P-6m2 ZrTe(10-11) on F-43m CdS(110) was studied in ML-r2SCAN+rVV10 (remark: this method failed a lab check), where its interfacial work of separation equals 1.7 J/m^2.
cubic RbAu(110) deposited on cubic NaCl(100) was studied in ML-r2SCAN+rVV10 (remark: this method failed a lab check), where its interfacial work of separation equals 0.3 J/m^2.
P63/mmc PtSn(10-10) on P4/nmm WO3(001) was studied in ML-r2SCAN+rVV10 (remark: this method failed a lab check), where its interfacial work of separation equals 0.6 J/m^2.
Pmmn Cu3Ge(001) on Cmc21 Bi2GeO5(110) was studied in ML-r2SCAN+rVV10 (remark: this method failed a lab check), where its interfacial work of separation equals 0.9 J/m^2.
tetragonal HfSiS(001) deposited on orthorhombic RuP2(101) was studied in ML-r2SCAN+rVV10 (remark: this method failed a lab check), where its interfacial work of separation equals 0.9 J/m^2.
Pm-3m LuMg(100) on F-43m BeTe(110) was studied in ML-r2SCAN+rVV10 (remark: this method failed a lab check), where its interfacial work of separation equals 1.5 J/m^2.
tetragonal CoPt(101) deposited on monoclinic NdSe2(100) was studied in ML-r2SCAN+rVV10 (remark: this method failed a lab check), where its interfacial work of separation equals 1.6 J/m^2.
P-6m2 WN(0001) on C2/c PrNbO4(010) was studied in ML-r2SCAN+rVV10 (remark: this method failed a lab check), where its interfacial work of separation equals 2.1 J/m^2.